compound	space group	functional	result
CeZn9Si3	C2/m	ML-r2SCAN meta-GGA	real part of the relative permittivity at 633 nm -11.2
GdI3	Cmcm	ML-r2SCAN+rVV10	max. phonon frequency 157 1/cm
Zr4Co3Sb4	Pm	ML-r2SCAN meta-GGA	density ρ 7.80 g cm⁻³
YSmAs2	R-3m	ML-r2SCAN meta-GGA	σ_abs/V for a small spherical nanoparticle in water at λ = 400–700 nm 11.9 μm²/μm³